Machine-learning estimates, not calculations

Pa(110) [I4/mmm]/YZn(111) [Pm-3m] interface by surrogate r2SCAN+rVV10 → work of separation 2.7 J/m²
interface between CoAl(110) and YB2(10−11) (aluminium diboride type) by surrogate r2SCAN+rVV10 (remark: this method has passed no lab check, and failed one on pairs that react) → work of separation 3 J/m²
I4/mmm Pt2Si(112) on Pnma Sr2Sn(001) by surrogate r2SCAN+rVV10 (remark: this method failed a lab check: work of separation) → work of separation 2.2 J/m²
Nb3Si2(110) [P4/mbm]/MoB2(01-12) [R-3m] interface by surrogate r2SCAN+rVV10 → work of separation 4.1 J/m²
ScAs(100) [Fm-3m]/MoN(10-10) [P63mc] interface by surrogate r2SCAN+rVV10 → work of separation 2 J/m²
CaIn2P2(0001) [P63/mmc]/CaH2(001) [Pnma] interface by surrogate r2SCAN+rVV10 → work of separation 1.1 J/m²
Pna21 ZnCl2(100) on F-43m BeSe(111)A by surrogate r2SCAN+rVV10 → work of separation 1.3 J/m²
TaNi3(001) [Pmmn]/Ca3BiN(110) [Pm-3m] interface by surrogate r2SCAN+rVV10 (remark: this method failed a lab check: work of separation) → work of separation 1.5 J/m²